Machine-learning estimates, not calculations

Calculations on P63/mmc Sr(0001) on Fm-3m HfO2(111) with surrogate r²SCAN+rVV10 (remark: this method failed a lab check: work of separation) yield a work of separation of 0.96 J/m².
Calculations on Cmc21 MoP2(111) on P-6m2 TaN(10-11) with surrogate r²SCAN+rVV10 yield a work of separation of 3.98 J/m².
With surrogate r²SCAN+rVV10, we obtain for P-421c Pd4Se(100) on Fd-3m Si(100) (remark: this method failed a lab check: work of separation) a work of separation of 3.89 J/m².
With surrogate r²SCAN+rVV10, we obtain for NaN<sub>3</sub> (01-12) covered by Al (111) (remark: this method failed a lab check: work of separation) a work of separation of 0.31 J/m².
Calculations on Cmcm AgCuS(100) on P63mc PbI2(0001) with surrogate r²SCAN+rVV10 yield a work of separation of 0.22 J/m².
With surrogate r²SCAN+rVV10, we obtain for Mo (110) covered by AuSn (0001) a work of separation of 3.25 J/m².
With surrogate r²SCAN+rVV10, we obtain for P-3m1 MgAl2C2(0001) on P-3m1 BaMg2P2(0001) a work of separation of 0.85 J/m².
Calculations on V<sub>2</sub>AlC (0001) covered by PdGe (011) with surrogate r²SCAN+rVV10 yield a work of separation of 3.38 J/m².
With surrogate r²SCAN+rVV10, we obtain for TaP (001) covered by W<sub>5</sub>Si<sub>3</sub> (110) a work of separation of 5.25 J/m².
With surrogate r²SCAN+rVV10, we obtain for Cu<sub>3</sub>Au (111)/Nb<sub>2</sub>C (01−12) (remark: this method has passed no lab check, and failed one on pairs that react) a work of separation of 3.14 J/m².
Calculations on WO<sub>3</sub> (001) covered by Hf<sub>3</sub>Ge (100) with surrogate r²SCAN+rVV10 (remark: this method failed a lab check: work of separation) yield a work of separation of 3.87 J/m².
Calculations on NbPd<sub>3</sub> (112) covered by SiTe<sub>2</sub> (0001) with surrogate r²SCAN+rVV10 yield a work of separation of 1.95 J/m².
With surrogate r²SCAN+rVV10, we obtain for Al (110) covered by Pd (111) a work of separation of 4.24 J/m².
Calculations on Pm-3m TiIr3(110) on Fm-3m Pt(111) with surrogate r²SCAN+rVV10 yield a work of separation of 4.68 J/m².
With surrogate r²SCAN+rVV10, we obtain for Nb<sub>3</sub>Se<sub>4</sub> (10-10) covered by Pd<sub>2</sub>B (010) a work of separation of 1.46 J/m².
Calculations on VH<sub>2</sub> (111) covered by ScRh<sub>3</sub> (110) with surrogate r²SCAN+rVV10 yield a work of separation of 3.32 J/m².